All values below are estimates from a machine-learned model of what the named method would give, not calculations or measurements. Some random noise has been added.

At the ML-estimated HSE06 level, the interstitial trapping energy (energy before capture minus energy after, neutral charge states throughout) for diamond-cubic Ge (Fd-3m) containing the Mo_i defect attached to a complex of one vacancy and three Ga on adjoining lattice sites is 2.50 eV.
For a system consisting of W on Ge's site next to interstitial O in diamond-cubic Ge (Fd-3m), the ML-estimated HSE06 association energy (neutral defects, energy released on pairing) is 1.3 eV.
In this work, the total neutral-cluster binding energy for a vacancy decorated with three B and one N on adjacent substitutional sites in diamond-cubic Ge at the ML-estimated HSE06 level is 2.5 eV.
Based on ML-estimated HSE06, the interstitial binding energy (relative to the existing neutral cluster and a distant neutral interstitial, positive if bound) for the defect in diamond-cubic germanium (Fd-3m, #227) made by adding the Fe_i defect to a dopant-vacancy complex of composition Bi4V is estimated at about 0.7 eV.
We report the ML-estimated HSE06 binding energy (positive if they attract) (between neutral defects) for substitutional Ba neighboring interstitial Hf in diamond cubic Si as about 2.7 eV.
